Neural-network predictions for possibly hypothetical materials (not calculations)

When Rh migration by the interstitial mechanism in Rh3Sn (P63/mmc) (path: the easiest) is calculated with ML-r2SCAN on a learned potential's paths, the migration barrier is 0.6 eV.
We ran ML-r2SCAN+rVV10 with HSE06 band edges on the potassium bromide (110)/calcium sulfide (100) interface and found that its valence offset (film less substrate) is -1.5 eV.
When the Ni5GaAl4 (111) surface (P4/mmm) is calculated with ML-DFT (r2SCAN), the work function is 4.7 eV.
We ran ML-HSE06+D3 on Ba3Te2Se (Cc) and found that its estimated band gap is 2.6 eV.
We ran ML-r2SCAN on a learned potential's paths on Zr vacancy (V(Zr)) diffusion in Zr7Rh3 (P63mc) (path: the easiest) and found that its migration barrier is 0.7 eV.
When Cs2Sr3Hf2S2O14 (P-1) is calculated with ML-DFT (r2SCAN), the hole mass is 8 m_e.
We ran ML-r2SCAN+U on Ba and Sc on each other's sites in Ba2ScFe3O8 (P4/mmm) (charge: 0) and found that its energy to exchange two nearby atoms is 2.8 eV.
When the selenium(10-10)/nickel ferrite (100) [spinel (110)] interface is calculated with ML-r2SCAN+rVV10 with HSE06 band edges, the valence offset (film less substrate) is 0.9 eV.